Output of a DFT surrogate for possibly hypothetical materials (not calculations).

| Crystal | Symmetry | Method | Result |
|---|---|---|---|
| trigonal Rb2Hg2Ta2O7 | #164 | ML-r2SCAN shifted to the HSE06 gap | ordinary refractive index at 589 nm 2.1 |
| orthorhombic Sc2Pt2Ga | #71 | ML-r2SCAN meta-GGA | σ_abs/V for a small spherical nanoparticle in water at λ = 400–700 nm 18 μm²/μm³ |